| Compound | Symmetry | Method | Remark | Predicted band gap [eV] |
|---|---|---|---|---|
| Cs2AuPtO3N | R3 | ML-DD-RSH-CAM with spin-orbit coupling | - | 3.63 |
| orthorhombic Gd₆Mg₃Ga₂Sn₃S₁₈ | Fmm2 | ML-HSE06 | - | 1.88 |
| orthorhombic Ca₂YAuNi₅ | Cmc2₁ | ML-HSE06 | - | 0.00 |
| rhombohedral LaCu₃Se₄ | R3m | ML-HSE06 | - | 0.00 |
| TbCo(CN)6 | P63/mmc | ML-HSE06 | 4f levels left out | 6.16 |
| orthorhombic Y₄IrSe₂S | Imma | ML-HSE06 | - | 0.00 |
| CaV3O(PO4)3 | P21 | ML-evGW0 | - | 2.48 |
| monoclinic Mg₂TiNi₂Hg₂F₁₄ | C2/c | ML-HSE06 | - | 3.37 |
| trigonal K₃RbMn₂Cl₉ | P3̄m1 | ML-HSE06 | - | 0.00 |
| triclinic Hg₂CdZnSeS₃ | P1 | ML-HSE06 | - | 1.29 |
| tetragonal SnSr₂BiI₃ | P4/mmm | ML-HSE06 | - | 0.15 |
| tetragonal Ba₃SrTe₈ | P4₂/n | ML-G0W0 with spin-orbit coupling | - | 1.40 |
| cubic Cu₄HfSe₄ | P4̄3m | ML-DD-RSH-CAM with spin-orbit coupling | - | 2.72 |
| orthorhombic LiZn₂BS₄ | Pmc2₁ | ML-HSE06+D3 | - | 4.16 |
| triclinic SbV₅(AsO₄)₆ | P1 | ML-HSE06 | - | 2.30 |
| orthorhombic Mg₄P₄S₇N₄O | Fmmm | ML-DD-r2SCANH with spin-orbit coupling | - | 4.72 |